ML estimates for known or invented materials (not calculations):

Task: estimate the ML-r2SCAN+rVV10 with HSE06 band edges result for a Mo (110) contact to ML Bi₂Se₃ (remark: this method failed a lab check).
Answer: electron barrier -0.48 eV

Task: estimate the ML-r2SCAN+rVV10 with HSE06 band edges result for a Ti₂CCl₂ contact to ML GaS (remark: this method failed a lab check).
Answer: electron barrier 1.10 eV

Task: estimate the ML-r2SCAN+rVV10 with HSE06 band edges result for a Cu (110) contact to ML phosphorene (remark: this method failed a lab check).
Answer: electron barrier 0.44 eV

Task: estimate the ML-r2SCAN+rVV10 with HSE06 band edges result for a TiC (100) contact to ML SnSe (remark: this method failed a lab check).
Answer: electron barrier 1.07 eV

Q: What does ML-r2SCAN+rVV10 with HSE06 band edges give for a Cu₃Au (111) contact to ML phosphorene (remark: this method failed a lab check)?
A: The electron barrier is 0.45 eV.

Q: What does ML-r2SCAN+rVV10 with HSE06 band edges give for a NbSe₂ contact to ML SnSe (remark: this method failed a lab check)?
A: The electron barrier is 1.55 eV.

Task: estimate the ML-r2SCAN+rVV10 with HSE06 band edges result for an Ag (111) contact to ML ZrSe₃ (remark: this method failed a lab check).
Answer: electron barrier 0.32 eV

Q: What does ML-r2SCAN+rVV10 with HSE06 band edges give for monolayer SnO on VSe2 (remark: this method failed a lab check)?
A: The electron barrier is 2.77 eV.

Task: estimate the ML-r2SCAN+rVV10 with HSE06 band edges result for a RhTe₂ contact to ML h-BN (remark: this method failed a lab check).
Answer: electron barrier 3.83 eV

Q: What does ML-r2SCAN+rVV10 with HSE06 band edges give for a ZrN (100) contact to ML BiOCl (remark: this method failed a lab check)?
A: The electron barrier is -0.75 eV.

Task: estimate the ML-r2SCAN+rVV10 with HSE06 band edges result for an AuIn₂ (111) contact to ML BiOBr (remark: this method failed a lab check).
Answer: electron barrier -0.41 eV

Q: What does ML-r2SCAN+rVV10 with HSE06 band edges give for an Y (0001) contact to ML BiOI (remark: this method failed a lab check)?
A: The electron barrier is -0.76 eV.